Estimates, from a fitted model

Columns: ML-estimated band gap [eV]; ML-estimated formation enthalpy [eV/atom]; ML-estimated bulk modulus [GPa]; ML-estimated high-frequency dielectric constant; ML-estimated thermal conductivity [W/m·K]
Rb2Cd5Sb4: 0.41, -0.31, 26.4, 12.2, 0.86
KMgI3: 4.54, -1.5, 15.8, 3.62, 0.58
CaZn$_{3}$Te$_{4}$: 1.99, -0.8, 39.1, 7.1, 1.47
DyLiSe$_{2}$: 2.68, -1.9, 43.6, 5.8, 2.17
ordered ZnSi$_{0.5}$Ge$_{0.5}$Sb$_{2}$: 0.72, -0.07, 59, 14.6, 6.2
Cd$_{0.43}$Hg$_{0.57}$Se: 0.68, -0.43, 52, 8.9, 1.06
Co4Au6O13: 1.77, -0.61, 153, 6.8, 8.0
Br$_{2.33}$Cl$_{2.67}$CsPb$_{2}$: 4.06, -1.4, 15.5, 4.18, 0.327
Pt0.03Pd0.97SeS: 0.62, -0.28, 43.3, 13.6, 13.5
K$_{2}$ZnSi$_{2}$Te$_{6}$: 1.77, -0.59, 17.7, 6.3, 0.74
Cs$_{0.96}$K$_{0.04}$Lu$_{7}$Se$_{11}$ [#64]: 1.64, -2.0, 45.6, 6.1, 1.39
Cr$_{1.7}$Ga$_{0.3}$O$_{3}$: 3.21, -2.4, 226, 5.2, 8.0
SnAgY$_{3}$Se$_{7}$: 1.69, -1.5, 56, 7.4, 0.78
Sn0.95Ge0.05Se2: 1.20, -0.41, 32.4, 9.1, 3.73
Sc$_{2}$FeO$_{4}$ [#227]: 2.79, -3.2, 168, 3.98, 5.7
AgRbF$_{2}$: 4.03, -2.0, 40.0, 2.40, 1.08
Gd$_{2}$GeCl$_{2}$: 0.44, -1.9, 38.2, 10.1, 1.76
Cu$_{2}$ZnSn$_{0.51}$Ge$_{0.49}$Se$_{4}$: 1.13, -0.47, 63, 8.9, 2.56
Ce$_{0.98}$La$_{0.02}$Fe$_{4}$P$_{12}$: 0.12, -0.64, 146, 22.2, 13.8
RbAs$_{3}$F$_{10}$: 5.91, -2.4, 13.7, 2.21, 0.90
HgGaInSe$_{4}$: 1.72, -0.58, 36.5, 7.5, 1.04
SrFe2S3 [Cmcm]: 0.19, -1.2, 45.6, 7.4, 2.17
Na$_{2}$Co$_{0.8}$Ba$_{0.2}$Se$_{2}$: 1.57, -1.0, 27.3, 4.59, 1.05
Mn0.288Cu1.632O0.78N0.3: 1.42, -0.57, 113, 8.0, 1.86
AgBiTe2As2Se3: 0.58, -0.17, 40.4, 22.5, 0.56
Zn$_{4}$La$_{4}$Na$_{2}$O$_{11}$: 3.96, -2.7, 108, 4.07, 2.04
Nb$_{0.67}$Ti$_{0.33}$N$_{0.5}$O$_{1.5}$: 2.04, -2.5, 225, 7.5, 3.81
K2Sm2Sb2S9: 1.99, -1.2, 30.3, 5.8, 1.04
Tl2ZnSn0.48Ge0.52S4: 2.22, -0.58, 28.3, 6.6, 0.52
K2Ta4O11: 3.94, -3.0, 129, 3.98, 2.71
Rb7NdZr3Pt9Se20: 1.20, -1.0, 28.4, 7.6, 0.87
ordered CsSnIBr$_{2.5}$Cl$_{0.5}$: 2.26, -1.2, 10.6, 3.91, 0.273